Surrogate-model predictions

Calculations on Pt(111) bonded to Si-terminated RuSi(111) (caesium chloride structure) with surrogate r2SCAN+rVV10 (remark: this method has passed no lab check, and failed one on pairs that react) yield an interfacial work of separation of 4.33 J m⁻².
With surrogate r2SCAN+rVV10, we obtain for Mg(0001) bonded to NbB(010) (CrB structure) (remark: this method has passed no lab check, and failed one on pairs that react) an interfacial work of separation of 2.61 J m⁻².
Calculations on orthorhombic GeAsSe(001) on an orthorhombic Ba<sub>2</sub>ZnSb<sub>2</sub>(010) substrate with surrogate r2SCAN+rVV10 yield an interfacial work of separation of 0.52 J m⁻².
With surrogate r2SCAN+rVV10, we obtain for Al<sub>3</sub>Sc(111) bonded to Li-terminated LiAlO<sub>2</sub>(101) (γ-LiAlO2 structure) (remark: this method failed a lab check: a work of adhesion's change between two substrates) an interfacial work of separation of 0.88 J m⁻².
With surrogate r2SCAN+rVV10, we obtain for cubic Co<sub>2</sub>MnGa(110) on a fcc Pd(110) substrate an interfacial work of separation of 4.47 J m⁻².
With surrogate r2SCAN+rVV10, we obtain for NaCl-type HoN(100) on a trigonal CaCd<sub>2</sub>Sb<sub>2</sub>(0001) substrate an interfacial work of separation of 0.72 J m⁻².
Calculations on C2/m Ni3Sn4(20-1) on P6/mmm Li3N(10-10) with surrogate r2SCAN+rVV10 (remark: this method failed a lab check: work of separation) yield an interfacial work of separation of 1.25 J m⁻².
With surrogate r2SCAN+rVV10, we obtain for Pm-3m RuAl(110) on R-3m RbYS2(11-20) (remark: this method failed a lab check: work of separation) an interfacial work of separation of 1.19 J m⁻².
With surrogate r2SCAN+rVV10, we obtain for hexagonal YGa<sub>2</sub>(0001) on a cubic ScPt(111) substrate an interfacial work of separation of 2.8 J m⁻².
With surrogate r2SCAN+rVV10, we obtain for hexagonal TiSe(10-10) on an orthorhombic Ag<sub>2</sub>GeS<sub>3</sub>(100) substrate (remark: this method failed a lab check: work of separation) an interfacial work of separation of 1.04 J m⁻².
With surrogate r2SCAN+rVV10, we obtain for β-W(111) on a hexagonal K<sub>3</sub>Bi(10-10) substrate (remark: this method failed a lab check: work of separation) an interfacial work of separation of 1.38 J m⁻².
Calculations on I-42d ZnCN2(110) on I41/a CaMoO4(112) with surrogate r2SCAN+rVV10 yield an interfacial work of separation of 0.57 J m⁻².
With surrogate r2SCAN+rVV10, we obtain for Fm-3m ThSe(100) on R-3m PtCoO2(0001) an interfacial work of separation of 4.83 J m⁻².
With surrogate r2SCAN+rVV10, we obtain for fcc Pt(110) on a hexagonal Hf(0001) substrate an interfacial work of separation of 6.6 J m⁻².
With surrogate r2SCAN+rVV10, we obtain for Fm-3m Co(100) on P4/mbm Hf3Si2(100) an interfacial work of separation of 4.29 J m⁻².
With surrogate r2SCAN+rVV10, we obtain for tetragonal TiGa<sub>3</sub>(001) on a B2 TiRe(100) substrate an interfacial work of separation of 4.65 J m⁻².